Machine-learning estimates for known or invented materials (not first-principles results)

PaC3S2Br2 [P-1]
functional: ML-HSE06
estimated band gap: 2.22 eV

NH4N2SO2F5 [P21/m]
functional: ML-HSE06
estimated band gap: 5.44 eV

ZnBi2O4 [Fd-3m]
functional: ML-HSE06
estimated band gap: 2.68 eV

SrAgPO4 [Pnma]
functional: ML-HSE06
estimated band gap: 3.93 eV

Nb2SiO7 [P2/c]
functional: ML-HSE06 with spin-orbit coupling
estimated band gap: 4.11 eV

Ba2Sc2Ni6S7 [Cmcm]
functional: ML-HSE06
estimated band gap: 0.11 eV

La2Rh3B5 [Cmc2_1]
functional: ML-HSE06
estimated band gap: 0.00 eV

Co3Pd3Sb2O16 [P1]
functional: ML-HSE06
estimated band gap: 1.78 eV

Na2TlInTe4 [I-42m]
functional: ML-HSE06
estimated band gap: 0.85 eV

La6O8(O2) [P-1]
functional: ML-HSE06
estimated band gap: 4.69 eV

Ti3I3Cl5 [P1]
functional: ML-HSE06
estimated band gap: 1.64 eV

Hf3WN6 [Cmc21]
functional: ML-HSE06+D3
estimated band gap: 2.74 eV

SrICl [P4/nmm]
functional: ML-HSE06
estimated band gap: 5.10 eV

Ba2AgSb3 [Fmmm]
functional: ML-HSE06
estimated band gap: 0.00 eV

Ce2ZrO6 [P21212]
functional: ML-G0W0 with spin-orbit coupling
estimated band gap: 3.84 eV

P5N5Br10 [P-1]
functional: ML-HSE06
estimated band gap: 4.51 eV

Al2MoO4(SeO3)2 [Pnma]
functional: ML-HSE06
estimated band gap: 4.89 eV

Cs2SrPbCl6 [P4/mmm]
functional: ML-HSE06
estimated band gap: 3.54 eV

K6Mo3I4Br8F6 [P2_1/m]
functional: ML-HSE06
estimated band gap: 1.40 eV

LiInBr4 [I-4]
functional: ML-HSE06
estimated band gap: 4.21 eV

Rb4TiO4 [P-1]
functional: ML-HSE06
estimated band gap: 4.35 eV

BaCeCuSe2S [Cmcm]
functional: ML-HSE06
estimated band gap: 1.92 eV

Tl2MnInO6 [P1]
functional: ML-HSE06
estimated band gap: 0.95 eV

MgSnS3 [Pna2_1]
functional: ML-HSE06
estimated band gap: 2.48 eV